crystal & symmetry & functional & formation energy with SOC [eV per atom] \\
\hline
SrSb$_2$SiBi$_2$ & Pmc2$_1$ & ML-r2SCAN+rVV10 & -0.3 \\
Al$_5$W$_4$Pt & P4/mmm & ML-r2SCAN meta-GGA & -0.2 \\
Ta$_4$SiC$_2$P & P$\bar{6}$m2 & ML-r2SCAN meta-GGA & -0.7 \\
Cu$_4$NiPt & I422 & ML-r2SCAN meta-GGA & -0.1 \\
Zr$_2$Co$_3$PtSb$_4$ & P$\bar{4}$m2 & ML-r2SCAN meta-GGA & -0.3 \\
TlAl$_3$(GaO$_3$)$_4$ & R32 & ML-r2SCAN meta-GGA & -2.3 \\
La3Ga2In2 & Immm & ML-r2SCAN meta-GGA & -0.7 \\
Sc2Co2GaAl3 & Cm & ML-r2SCAN meta-GGA & -0.5 \\
Ba$_4$AgAu & C2/c & ML-r2SCAN meta-GGA & -0.3 \\
Sr$_5$MgTe$_6$ & P$\bar{3}$ & ML-r2SCAN+rVV10 & -1.8 \\
ZnInBTe2Se2 & C2 & ML-r2SCAN+rVV10 & -0.4 \\
SrHfPt & P4/nmm & ML-r2SCAN meta-GGA & -0.8 \\